# Output of a DFT surrogate for materials that may not exist

ML-DFT-HSE06 run on SmAl8In7Te8O48 (space group P312), (2-1-12) face, from the bulk band edges (remark: 4f levels left out) finished: electron affinity χ = 4.49 eV
ML-DFT-HSE06 run on In2AlAs3 (space group Cmc2_1), (310) face, from the bulk band edges finished: electron affinity χ = 4.13 eV
ML-DFT-HSE06 run on Ti8Mn2ReH18C4N42 (space group P2_1/c), (102) face, from the bulk band edges finished: electron affinity χ = 3.87 eV
ML-r2SCAN+U run on RaMnP2O7 (space group P-1), (001) face, from the bulk band edges finished: electron affinity χ = 0.86 eV